CuCo5Te8 [P21/m]
functional: ML-DFT-r2SCAN
B: 69 GPa

Li2CrTiO6 [P21, #4]
functional: ML-r2SCAN+U
B: 69 GPa